Estimates, from a fitted model

ML-estimated linear coefficient of thermal expansion [ppm/°C]
SbHO₂ (Pmn2₁) = 18.2
Cd0.93Ge0.07 (P63/mmc) = 28.2
MnTiO₄ = 6.9
Ni₀.₃Zn₀.₇Se = 10.7
LiGa₂.₁₆P₀.₈₄ = 17.6
CdTe₀.₉₆S₀.₀₄ (F4̄3m) = 4.9
Hf₀.₂₃Ta₀.₇₇C₀.₉₄ = 7.2
TiSiO4 = 4.9
LiTi₆GaC₄ = 9.7
Sr₄DyN₃O₁₀ = 19.8
Zn9Si6N14 = 5.2
Hf₂CTe = 8.8
Ti₃Si₀.₄₂Ge₀.₅₈C₂ (P6₃/mmc) = 9.2
Ru₃O₁₀ = 24.8
Be₀.₉Sn₀.₁ (P6₃/mmc) = 11.0
TiPt₅As = 10.1